Task: estimate the ML-r2SCAN meta-GGA result for Sr2YAu3 in No. 65.
Answer: shear modulus G 22.8 GPa

Q: What does ML-r2SCAN meta-GGA give for Ti2Mn3Cu2Bi3Mo5 in No. 8?
A: The shear modulus G is 52 GPa.

Task: estimate the ML-r2SCAN meta-GGA result for Y2TiN3 in Immm.
Answer: shear modulus G 140 GPa

Task: estimate the ML-r2SCAN meta-GGA result for MnCo2Ga4 in No. 123.
Answer: shear modulus G 66 GPa

Task: estimate the ML-r2SCAN meta-GGA result for AlTa3N4 in No. 194.
Answer: shear modulus G 239 GPa

Q: What does ML-r2SCAN meta-GGA give for YSc5Pd6 in No. 123?
A: The shear modulus G is 38.2 GPa.

Q: What does ML-r2SCAN+rVV10 give for AsCl in No. 12?
A: The shear modulus G is 9.4 GPa.

Q: What does ML-r2SCAN+rVV10 give for ZnV2OTe2 in No. 119?
A: The shear modulus G is 24.5 GPa.